Predictions of a model fitted to DFT for materials that may not exist (not simulated directly).

When Ru_{i} migration in Ti3Ru2Se8 (space group C2, #5) (ion charge: 3, path: the easiest) is calculated with ML-r2SCAN+rVV10 on a learned potential's paths, the Em is 1.0 eV. We ran ML-HSE06 on a learned potential's paths on La migration by the vacancy mechanism in La4As6Se7S10 (space group P21) (charge: 2, path: the easiest) and found that its Em is 1.5 eV. We ran ML-r2SCAN on a learned potential's paths on Cu_{i} migration in In3Cu6Ni2Ag2Sn3Ru4 (space group Cmm2, #35) (path: the easiest) and found that its Em is 0.4 eV. We ran ML-HSE06 on a learned potential's paths on Zr migration by the vacancy mechanism in Zr4Se2S7 (space group Cm) (charge: 1, path: the easiest) and found that its Em is 1.4 eV. We ran ML-HSE06 on a learned potential's paths on oxygen vacancy migration in Co4Mn9O26 (space group P3c1, #158) (ion charge: -2, path: the easiest) and found that its Em is 1.7 eV. When O_{i} migration in PbZrO3 (space group Cm, #8) (path: the easiest) is calculated with ML-r2SCAN on a learned potential's paths, the Em is 1.1 eV. We ran ML-r2SCAN on a learned potential's paths on Al migration by the vacancy mechanism in Sc4HfAl3 (space group P4/mmm) (path: the easiest) and found that its Em is 1.2 eV. When Ba migration by the vacancy mechanism in Ba7SrTi8O24 (space group I4mm) (charge: 2, path: the easiest) is calculated with ML-r2SCAN on a learned potential's paths, the Em is 4.5 eV. When O_{i} migration in Y2CdO4 (space group P4/ncc, #130) (ion charge: -2, path: the easiest) is calculated with ML-r2SCAN on a learned potential's paths, the Em is 0.9 eV. When carbon vacancy migration in TeC2O (space group P-6m2, #187) (path: the easiest) is calculated with ML-r2SCAN on a learned potential's paths, the Em is 1.1 eV. We ran ML-HSE06 on a learned potential's paths on oxygen vacancy migration in NaBiW2O8 (space group P-1, #2) (ion charge: -2, path: the easiest) and found that its Em is 0.8 eV. When arsenic vacancy migration in Ba2LaAsO6 (space group Fm-3m, #225) (ion charge: 3, path: the easiest) is calculated with ML-HSE06 on a learned potential's paths, the Em is 2.8 eV. We ran ML-r2SCAN on a learned potential's paths on sulfur vacancy migration in Y2S3 (space group F-43m, #216) (ion charge: -2, path: the easiest) and found that its Em is 1.0 eV. We ran ML-HSE06 on a learned potential's paths on F migration by the interstitial mechanism in Rb2Na3Al5Cd5F30 (space group P-1) (charge: -1, path: the easiest) and found that its Em is 0.4 eV. When vanadium vacancy migration in VHgO3 (space group C2/m, #12) (ion charge: 2, path: the easiest) is calculated with ML-r2SCAN+U on a learned potential's paths, the Em is 2.0 eV. We ran ML-r2SCAN+rVV10 on a learned potential's paths on Rb_{i} migration in ordered RbIn0.5Ga0.5Te2 (space group I-42m, #121) (ion charge: 1, path: the easiest) and found that its Em is 0.3 eV.